Surrogate-model predictions for known or invented materials (not simulated directly).

Task: estimate the ML-DFT-HSE06 result for amorphous Si$_{0.55}$Y$_{0.23}$Sr$_{0.22}$O$_{0.96}$N$_{0.47}$ (remark: a learned potential made the glass).
Answer: predicted bandgap with tail states 4.24 eV

Q: What does ML-DFT-r2SCAN give for amorphous Y$_{2}$O$_{3}$-SiO$_{2}$ (48.5 mol% SiO$_{2}$, balance Y$_{2}$O$_{3}$) (remark: a learned potential made the glass)?
A: The predicted bandgap with tail states is 4.43 eV.

Task: estimate the ML-DFT-HSE06 result for amorphous Si24S76 (remark: a learned potential made the glass).
Answer: predicted band gap E$_{g}$ excluding band-tail states 3.73 eV

Task: estimate the ML-DFT-r2SCAN result for amorphous Y$_{2}$O$_{3}$/Ta$_{2}$O$_{5}$-doped SiO$_{2}$ (13.9 mol% Y$_{2}$O$_{3}$ and 7.3 mol% Ta$_{2}$O$_{5}$) (remark: a learned potential made the glass).
Answer: predicted bandgap with tail states 4.23 eV

Q: What does ML-DFT-r2SCAN give for amorphous Al50Y50 oxynitride with 6% N (remark: a learned potential made the glass)?
A: The predicted bandgap with tail states is 3.66 eV.

Q: What does ML-DFT-HSE06 give for amorphous As54Te37Se9 (remark: a learned potential made the glass)?
A: The predicted band gap E$_{g}$ excluding band-tail states is 1.47 eV.

Task: estimate the ML-DFT-r2SCAN result for amorphous La$_{2}$O$_{3}$-SiO$_{2}$-Sc$_{2}$O$_{3}$ (46.2 mol% SiO$_{2}$ and 7.7 mol% Sc$_{2}$O$_{3}$, balance La$_{2}$O$_{3}$) (remark: a learned potential made the glass).
Answer: predicted bandgap with tail states 4.31 eV

Task: estimate the ML-DFT-HSE06 result for amorphous As$_{54}$Si$_{29}$Ge$_{9}$Te$_{8}$ (remark: a learned potential made the glass).
Answer: predicted band gap E$_{g}$ excluding band-tail states 1.74 eV

Q: What does ML-r2SCAN+D3 give for amorphous Ge25As14Se46Te15 (remark: a learned potential made the glass)?
A: The predicted band gap E$_{g}$ excluding band-tail states is 1.40 eV.

Q: What does ML-DFT-r2SCAN give for amorphous Al$_{2}$O$_{3}$-SiO$_{2}$-MgO-La$_{2}$O$_{3}$ (26.5 mol% SiO$_{2}$, 26.5 mol% MgO and 2.2 mol% La$_{2}$O$_{3}$, balance Al$_{2}$O$_{3}$) (remark: a learned potential made the glass)?
A: The predicted bandgap with tail states is 4.11 eV.

Task: estimate the ML-r2SCAN+D3 result for amorphous Te$_{67}$Si$_{33}$ (remark: a learned potential made the glass).
Answer: predicted band gap E$_{g}$ excluding band-tail states 1.37 eV

Task: estimate the ML-DFT-r2SCAN result for amorphous Sb90Ta10 oxide (remark: a learned potential made the glass).
Answer: predicted bandgap with tail states 2.47 eV

Q: What does ML-DFT-HSE06 give for amorphous Sb90Sc10 oxynitride with 36% N (remark: a learned potential made the glass)?
A: The predicted bandgap with tail states is 2.56 eV.

Task: estimate the ML-r2SCAN+D3 result for amorphous S$_{56}$Ga$_{27}$Sb$_{17}$ (remark: a learned potential made the glass).
Answer: predicted band gap E$_{g}$ excluding band-tail states 1.91 eV

Q: What does ML-r2SCAN+D3 give for amorphous Te$_{30}$Se$_{25}$Ge$_{22}$As$_{12}$Sb$_{11}$ (remark: a learned potential made the glass)?
A: The predicted band gap E$_{g}$ excluding band-tail states is 1.20 eV.

Q: What does ML-DFT-HSE06 give for amorphous Ge$_{42}$Se$_{36}$Sb$_{12}$Si$_{10}$ (remark: a learned potential made the glass)?
A: The predicted band gap E$_{g}$ excluding band-tail states is 1.58 eV.